At the ML-r²SCAN level, a dilute Ni solute in W (Im-3m) shows a heat of solution from its element of 1.3 eV.
At the ML-r²SCAN level, a single platinum impurity atom in fcc Cu shows a heat of solution from its element of -0.6 eV.